- KNdP4O12 in P21, C on P's site: ML-r²SCAN with HSE06 band edges (remark: further charges may be stable; 4f levels left out) E(0/-) - E$_{VBM}$ 2.3 eV
- Mo$_{3}$Ge$_{2}$Si$_{4}$ in R3m: ML-r2SCAN Drude plasma frequency 2.2 eV
- Cs$_{2}$InBr$_{3}$F$_{2}$(001) in P4/mmm: ML-r²SCAN+rVV10 ionization potential (IP) 6.2 eV
- Sr$_{10}$Sb$_{2}$S$_{7}$(100) in P2$_{1}$/c: ML-r2SCAN ionization potential (IP) 3.3 eV
- Pt(001) on β-YF3-type YF$_{3}$(111): ML-r²SCAN+rVV10 with HSE06 band edges n-type Schottky barrier 5.2 eV
- Ag$_{2}$PuF$_{6}$ in P-62m: ML-r²SCAN+rVV10 estimated band gap E$_{g}$ 0.8 eV
- MgZn$_{2}$P$_{2}$ in P-3m1: ML-r2SCAN static dielectric constant ε$_{0}$ 25
- amorphous Ti75Li25 oxide: ML-r²SCAN+rVV10 (remark: a learned potential made the glass) tensile modulus 112 GPa
- Na$_{2}$Ga$_{2}$SeS$_{3}$ in C2, evaluated at temperature T = 300 K: ML-r2SCAN lattice thermal conductivity κ$_{pure}$ of isotopically pure material 1.7 W m-1 K-1
- Pm-3m BaSnO3(100) on I4/mmm Ca4Bi2O(001): ML-r²SCAN+rVV10 (remark: this method failed a lab check) work of separation (WoS) 1.7 J m-2
- Pt(110)/Ta$_{3}$N$_{5}$(110): ML-r²SCAN+rVV10 with HSE06 band edges (remark: this method failed a lab check) n-type Schottky barrier 0.7 eV
- ZnGeP$_{2}$(110)/Sc$_{2}$Se$_{3}$(001) heterojunction: ML-r²SCAN+rVV10 with HSE06 band edges valence band discontinuity ΔE$_{v}$ (positive if higher in the film) 0.3 eV
- Na3Bi3US8 in R-3m, at 300 K: ML-r2SCAN lattice thermal conductivity κ$_{pure}$ of isotopically pure material 1.3 W m-1 K-1
- Cs$_{2}$Cu$_{3}$Sc$_{8}$Al$_{6}$ in Pmma: ML-r2SCAN room-temperature resistivity 80 μΩ-cm
- CaZn$_{11}$Ge in C2/m, Zn vacancy migration, path: the easiest: ML-r²SCAN on a learned potential's paths barrier height for migration 0.3 eV
- NaNbO$_{3}$/Ba$_{0.5}$Sr$_{0.5}$TiO$_{3}$ heterojunction on La$_{0.5}$Bi$_{0.5}$Al$_{0.75}$Sc$_{0.25}$O$_{3}$(001): an ML model of a dielectric-dependent hybrid+SOC (remark: this method failed a lab check) conduction band discontinuity ΔE$_{c}$ (positive if higher in the second layer) 0.3 eV
- AlAsP (P fraction 0.9375)/AlAsP (P fraction 0.75) heterojunction on GaP(001): ML-HSE06+SOC (remark: this method failed a lab check) conduction band discontinuity ΔE$_{c}$ (positive if higher in the second layer) 0.0 eV
- Sr$_{2}$Ni$_{3}$N$_{2}$ in Cmce: ML-PBEsol room-temperature resistivity 18 μΩ-cm
- glassy Ge$_{31}$As$_{33}$Se$_{36}$: ML-r2SCAN (remark: a learned potential made the glass) DC dielectric constant 15
- Cd$_{2}$SnTe$_{3}$(11-26) in R3m: ML-r²SCAN+rVV10 ionization potential (IP) 5.0 eV
- LiMn2InAs2O10 in P-43m: ML-r²SCAN+U (remark: without LO-TO splitting) highest optical phonon frequency at Γ 855 cm^-1
- Mg2TiCo5B2 in P-1: ML-r2SCAN Drude plasma frequency 2.3 eV
- Ta$_{9}$ZnIn$_{2}$C$_{6}$(10-10) in P3m1: ML-r2SCAN surface energy 2.1 J m-2
- Ba$_{2}$CuF$_{6}$ in Cmce: ML-r²SCAN and HSE06 ion-clamped dielectric constant 2.4